A fitted model's guesses for known or invented materials (not first-principles results)

- Cu(001) on ZrO2(111) (baddeleyite structure): ML-r2SCAN+rVV10 (remark: this method failed a lab check) ideal work of separation (W<sub>sep</sub>) 1.07 J/m2
- CuAu(101)–Ta<sub>2</sub>O<sub>5</sub>(111) interface: ML-r2SCAN+rVV10 (remark: this method failed a lab check) ideal work of separation (W<sub>sep</sub>) 0.74 J/m2
- Ca(111) on SnO2(110) (rutile structure): ML-r2SCAN+rVV10 (remark: this method failed a lab check) ideal work of separation (W<sub>sep</sub>) 3.20 J/m2
- Al(001) on GeO2(0001) (quartz structure): ML-r2SCAN+rVV10 (remark: this method failed a lab check) ideal work of separation (W<sub>sep</sub>) 0.48 J/m2
- Sr(111)–YOF(0001) interface: ML-r2SCAN+rVV10 (remark: this method failed a lab check) ideal work of separation (W<sub>sep</sub>) 0.42 J/m2
- Ni(111) on V2C(110) (ζ-Fe2N structure): ML-r2SCAN+rVV10 (remark: this method failed a lab check) ideal work of separation (W<sub>sep</sub>) 4.38 J/m2
- Na(110) on Y2SiO5(001) (X2 oxyorthosilicate structure): ML-r2SCAN+rVV10 (remark: this method failed a lab check) ideal work of separation (W<sub>sep</sub>) 0.71 J/m2
- Hf(0001) on Sr-ended SrMoO3(001) (cubic perovskite structure): ML-r2SCAN+rVV10 (remark: this method failed a lab check) ideal work of separation (W<sub>sep</sub>) 1.86 J/m2
- Au(111)–TiSi(210) interface: ML-r2SCAN+rVV10 (remark: this method failed a lab check) ideal work of separation (W<sub>sep</sub>) 2.51 J/m2
- CuZn(110) on C(110) (diamond structure): ML-r2SCAN+rVV10 (remark: this method failed a lab check) ideal work of separation (W<sub>sep</sub>) 3.29 J/m2
- La(001)–ZnO(11−20) interface: ML-r2SCAN+rVV10 (remark: this method failed a lab check) ideal work of separation (W<sub>sep</sub>) 2.48 J/m2
- CuPd(110)–baddeleyite-type HfO<sub>2</sub>(001) interface: ML-r2SCAN+rVV10 (remark: this method failed a lab check) ideal work of separation (W<sub>sep</sub>) 1.41 J/m2
- Pt<sub>3</sub>Sn(111)–Sr-terminated SrZrO<sub>3</sub>(101) interface: ML-r2SCAN+rVV10 (remark: this method failed a lab check) ideal work of separation (W<sub>sep</sub>) 1.20 J/m2
- RuAl(110)–Si-terminated RuSi(111) interface: ML-r2SCAN+rVV10 (remark: this method failed a lab check) ideal work of separation (W<sub>sep</sub>) 3.71 J/m2
- Ag(111)–B-terminated AlB<sub>2</sub>(10−14) interface: ML-r2SCAN+rVV10 (remark: this method failed a lab check) ideal work of separation (W<sub>sep</sub>) 2.03 J/m2
- Ir(111)–ZnO(10−10) interface: ML-r2SCAN+rVV10 (remark: this method failed a lab check) ideal work of separation (W<sub>sep</sub>) 1.73 J/m2